# Values estimated by a neural network for possibly hypothetical materials

## CuAu(101) on LiF(110) (rock salt structure)
ML-r²SCAN+rVV10 with HSE06 band edges results
ΦBn: 6.30 eV

## AlxGa1−xAs (x = 0.125)/GaAs interface (substrate: GaAs0.5625P0.4375(001))
ML-HSE06 + SOC results
remark: this method failed a lab check
valence band offset Ev(Al0.125Ga0.875As) − Ev(GaAs): -0.07 eV

## amorphous Hf61Ta30Mo6Ti3 oxide
ML-r²SCAN+rVV10 results
remark: a learned potential made the glass
Young's modulus: 123 GPa

## SrBr2 (space group P-3m1)
ML-r²SCAN+U+rVV10 results
bulk modulus K: 14.4 GPa

## CsBa3Mg7Al9N16 (space group P1), (010) slab
ML-r²SCAN results
surface formation energy: 1.25 J m-2

## amorphous Se-Ge-Si-As (25 at.% Ge, 12 at.% Si and 5 at.% As, balance Se)
ML-r²SCAN with HSE06's shift results
remark: a learned potential made the glass; this method failed a lab check
estimated Tauc band gap: 1.52 eV

## Y3Pt2Ga (space group Pmm2)
ML-r²SCAN results
estimated E_gap: 0.00 eV

## Sr2BiTaO6 (space group P2/m)
ML-r²SCAN results
hole mass: 0.62 m0